Values estimated by a neural network for known or invented materials (not first-principles results).

Zn3SnLa6 in P21/m, #11 | ML-r2SCAN | ρ0λ product 41.3 ×10⁻¹⁶ Ω m²
AlGdSc2 in P4/mmm, #123 | ML-r2SCAN | elastic tensor component C66 53.5 GPa
Sn3Ga2CrSe6S2 in R3, #146 | ML-r2SCAN | density of states at the Fermi level 0.208 per eV per atom
Ho4Rh7Ge6 in Im-3m | ML-r2SCAN | B 150 GPa
CdSi2Ag4HgS8 in P1, #1 | ML-r²SCAN+rVV10 shifted to the HSE06 gap | absorption threshold for vertical transitions at α = 10 μm⁻¹ 3.26 eV
CaAg2Ni6 in C2/m, #12 | ML-r2SCAN | volume-normalized absorption cross section of a small nanosphere in water (700–1350 nm) 4.71 μm²/μm³
MoFe4MgLi2Br12F5 in P42nm, #102 | ML-r²SCAN+U | Debye temperature θD from the average phonon frequency 324 K
MnAg2SiSe4 in I-42m, #121 | ML-r2SCAN | Poisson coefficient 0.390
BClF2 in Imma, #74 | ML-HSE06 | estimated min. direct gap 7.61 eV
Be3ZnSe4 in Pmm2, #25 | ML-r²SCAN+rVV10 | estimated min. direct gap 3.09 eV
ThCuSe3 in Cmcm, #63 | ML-r²SCAN + SOC | coefficient α of the SOC-induced valence-band spin splitting 0.0000 eV Å
PrAs2 in I4132, #214 | ML-HSE06 (remark: 4f levels left out) | estimated band gap with SOC 0.50 eV